Estimates from a network trained on simulations for real and hypothetical materials (not simulated directly).

[ML-r2SCAN+rVV10] CdInSnCl5 (C2/c): hole effective mass = 1.89 mₑ